Within ML-r2SCAN and r2SCAN+rVV10, triclinic CuAlCOBr$_4$ (#2) is found to have a static ε$_r$ of 4.4.
CuSbS3 (R-3) was studied in ML-r2SCAN and r2SCAN+rVV10, where its static ε$_r$ equals 16.
Within ML-PBEsol+U, trigonal CaRu$_2$O$_6$ (#162) is found to have a static ε$_r$ of 22.
Within ML-r2SCAN+U and HSE06, monoclinic Ni$_2$P$_2$O$_7$ (#14) is found to have a static ε$_r$ of 7.
Within ML-r2SCAN+U and HSE06, Ca2MnO4 (I4/mmm) is found to have a static ε$_r$ of 24.
Within ML-r2SCAN and r2SCAN+rVV10, Ni2Zr3S6 (R3c) is found to have a static ε$_r$ of 27.
Within ML-r2SCAN+U, VGaAg2Hg2F12 (Fm-3m) is found to have a static ε$_r$ of 8.
monoclinic Ce$_5$Hf$_{10}$Mg$_9$Zn$_6$N$_{30}$ (#12) was studied in ML-DFT (r2SCAN), where its static ε$_r$ equals 46.
Sr2DyMoO6 (P21/c) was studied in ML-r2SCAN+U and HSE06, where its static ε$_r$ equals 28.
Within ML-DFT (r2SCAN), K3LiAs2O7 (C2221) is found to have a static ε$_r$ of 8.
Sc2Bi2S3O3 (P21/c) was studied in ML-r2SCAN+U, where its static ε$_r$ equals 59.
rhombohedral Zn(OH)$_2$·H$_2$O (#146) was studied in ML-DFT (r2SCAN), where its static ε$_r$ equals 4.8.